Machine-learning estimates, not calculations

| Crystal | Case | Theory | Remark | Thermodynamic +1/0 level above the valence band [eV] |
|---|---|---|---|---|
| monoclinic HfO2 | nearest-neighbour pair of Nb on the Hf sublattice and F at a site normally held by O | surrogate HSE06 | shallow levels aren't counted | 4.12 |